Machine-learning estimates, not calculations

Compound; Method; Remark; Work of separation [J/m²]
cubic TaIr₃ (110)/cubic Na₃OCl (110) interface; ML-estimated r2SCAN+rVV10; this method failed a lab check: work of separation; 1.46
Pm-3m HoTl(100) on Fm-3m ErSb(100); ML-estimated r2SCAN+rVV10; -; 1.8
Fm-3m TbAs(100) on Cmce Ga(111); ML-estimated r2SCAN+rVV10; -; 1.15
cubic GaSb (110)/rhombohedral InF₃ (101̄4) interface; ML-estimated r2SCAN+rVV10; -; 0.96
P21/m PbTi3O7(100) on Fm-3m BaF2(110); ML-estimated r2SCAN+rVV10; -; 0.48
Fm-3m Au(111) on Fd-3m Mg2GeO4(110); ML-estimated r2SCAN+rVV10; this method failed a lab check: work of separation; 0.88
hexagonal Tb (0001)/tetragonal Ir₃Si (001) interface; ML-estimated r2SCAN+rVV10; -; 4.94
hexagonal Nb₃S₄ (101̄0)/tetragonal Na₄OI₂ (001) interface; ML-estimated r2SCAN+rVV10; this method failed a lab check: work of separation; 0.57